{"formula": "bilayer GeSeS", "xc": "ML-r²SCAN+rVV10", "remark": "this method failed a lab check", "work of separation [J/m²]": 0.246}
{"formula": "osmium(0001) on a WSi-terminated pentatungsten trisilicide (110) substrate", "xc": "ML-r²SCAN+rVV10", "remark": "this method failed a lab check", "work of separation [J/m²]": 5.45}
{"formula": "tetragonal Ba₄As₂O(110)/cubic indium phosphide (110)", "xc": "ML-r²SCAN+rVV10 with HSE06 band edges", "valence offset (film less substrate) [eV]": 0.93}
{"formula": "RbAgSb₂O₆", "sg": "C2/c, monoclinic", "xc": "ML-r2SCAN", "electronic permittivity": 3.62}
{"formula": "TaSiN₃", "sg": "Cmc2₁, orthorhombic", "xc": "ML-r²SCAN+rVV10", "formation energy [eV/atom]": -1.17}
{"formula": "Ca₃As₄Ru₂O₁₇", "sg": "P1̄, triclinic", "xc": "ML-HSE06", "predicted band gap [eV]": 2.23}
{"formula": "Cs₂MgSnTe₄", "sg": "I4̄2m, tetragonal", "case": "Cs_Sn", "xc": "ML-HSE06", "remark": "further charges may be stable", "transition level above valence band (0/-1) [eV]": 0.75}
{"formula": "Sr₅Na₂O₈(101) surface", "sg": "I4/mmm, tetragonal", "xc": "ML-r2SCAN", "ionization energy [eV]": 3.47}
{"formula": "kesterite Na₂ZnSnS₄", "case": "Sᵢ", "xc": "ML-DD-RSH-CAM", "remark": "further charges may be stable", "transition level above valence band (+1/0) [eV]": 1.17}
{"formula": "Sc₂InN(101̄2) surface", "sg": "P6₃/mmc, hexagonal", "xc": "ML-r2SCAN", "surface energy [J/m2]": 1.42}
{"formula": "TiVP", "sg": "P6̄2m, hexagonal", "xc": "ML-r2SCAN", "bulk modulus [GPa]": 192}
{"formula": "Pna21 ZnCl2(110) on Pna21 ZnSiN2(100)", "xc": "ML-r²SCAN+rVV10", "remark": "this method failed a lab check", "work of separation [J/m²]": 1.07}